# A fitted model's guesses for materials that may not exist (not first-principles results)

Compound & Theory & Remark & Estimated optical band gap (Tauc) [eV] \\
\hline
amorphous Nb40Zr33Co27 oxide & ML-r2SCAN with HSE06's shift & a learned potential made the glass; this method failed a lab check & 4.18 \\